Provenance: each value below was estimated by a machine-learned model emulating the named method, and none was calculated or measured. Some random noise has been added.

The ML-estimated DFT (r2SCAN) impurity-modified work of separation for RuO2(110) coated with Au(111), with oxygen at an areal density of 6.8 nm^-2 at the boundary (remark: not checked against measurements) is 0.8 J/m².
In ML-estimated r²SCAN+rVV10, the relaxed work of separation associated with the Mo(110)-on-rock salt-structured TaN(001) interface carrying 1/3 ML of zirconium (remark: this method has passed no lab check, and failed one on pairs that react) is about 2.4 J/m².
The ML-estimated r²SCAN+rVV10 result for the relaxed work of separation of a layer of CoAl(110) on a substrate of tungsten carbide-structured TaN(10-10) with 7.9e14 atoms/cm² of hydrogen sandwiched between them (remark: this method has passed no lab check, and failed one on pairs that react) is 0.75 J/m².
The ML-estimated DFT (r2SCAN) value of the relaxed separation energy per unit area for an overlayer of Au(001) on TaN-ended Ta2N(10-11) with an amount of sulfur equivalent to 0.94 ML at the buried interface (remark: not checked against measurements) is about 0.4 J/m².
Here the work of separation (relaxed separated slabs minus the joined interface, per unit area, with the impurity on its preferred side) for Pt(001) deposited over chlorine at a dose of 7.0e14 cm^-2 on TeO2(101) (remark: this method failed a lab check: a work of adhesion's change between two substrates) is given by ML-estimated r²SCAN+rVV10 as 0.4 J/m².
For the interfacial work of separation (both surfaces relaxed, impurity retained by the one that binds it more strongly) for the CoAl(110)/ε-TaN-structured TaN(11-20) boundary decorated with 10.2 atoms/nm² of sulfur (remark: not checked against measurements), the ML-estimated DFT (r2SCAN) value is 0.1 J/m².
In ML-estimated DFT (r2SCAN), the work of separation (relaxed, with the impurity staying on whichever surface gives the lower energy) associated with the Ru(0001)/LaAlO3(10-10) interface with 7.1 atoms/nm² of nitrogen (remark: not checked against measurements) is about 0.78 J/m².
